Estimates, from a fitted model

Columns: ML-estimated Poisson's ratio ν; ML-estimated thermal conductivity [W/(cm K)]; ML-estimated bulk modulus K [GPa]
Ag<sub>0.2</sub>Cu<sub>0.8</sub>: 0.35, 2.76, 132
CaMg<sub>2</sub>O<sub>7</sub>SnTi: 0.27, 0.0220, 148
ZnF<sub>2</sub>C<sub>4</sub>N<sub>4</sub>: 0.32, 0.0222, 15.7
ZrCrH<sub>4</sub>C<sub>6</sub>N<sub>4</sub>: 0.30, 0.0298, 34.4
Ti<sub>2</sub>NSe: 0.24, 0.156, 171
Ni<sub>0.05</sub>Co<sub>0.95</sub>: 0.31, 0.95, 187
Pt<sub>0.01</sub>Rh<sub>0.99</sub>C<sub>0.98</sub>: 0.33, 0.194, 251
KRuIBr3: 0.30, 0.0072, 12.3
Fe3Si0.41P0.59: 0.29, 0.111, 159
cubic MnZrZnO (No. 225): 0.28, 0.057, 131
Ti<sub>10</sub>Te<sub>3</sub>C<sub>5</sub>: 0.24, 0.119, 148
Ni3.04Al0.88Ta0.064Nb0.016: 0.30, 0.210, 182
La2SrAl2O7: 0.25, 0.0387, 160
ZnSe<sub>0.9</sub>Te<sub>0.1</sub>: 0.30, 0.063, 64
SiHg<sub>4</sub>O<sub>6</sub>: 0.38, 0.0194, 82
Mo2Pd: 0.34, 0.385, 245
Ba0.3K0.7Fe2As2: 0.25, 0.0266, 52
K<sub>2</sub>Y<sub>7</sub>F<sub>23</sub>: 0.30, 0.0261, 86
Al<sub>23</sub>Zn<sub>50</sub>: 0.29, 0.75, 80
GaH3: 0.21, 0.060, 8.8
Sc2Se3 (P21/m): 0.23, 0.0273, 54
ZrH<sub>4</sub>C<sub>4</sub>N: 0.29, 0.0382, 25.6
orthorhombic Zr<sub>0.25</sub>Ta<sub>0.75</sub>C (No. 62): 0.22, 0.389, 309
SrEu<sub>2</sub>Ga<sub>2</sub>O<sub>7</sub>: 0.28, 0.0389, 138
NbMnFe: 0.27, 0.075, 201
NbGeRu: 0.32, 0.063, 215